Calculated results with some random noise added

monoclinic HfO2, Ta on Hf's site next to interstitial N; approximate HSE06 (remark: Ta_Hf–N_i can rearrange into a lower defect; N_i can rearrange into a lower defect); complex binding energy, Ta_Hf(+1) + N_i(+2) → Ta_Hf–N_i(+3) -0.27 eV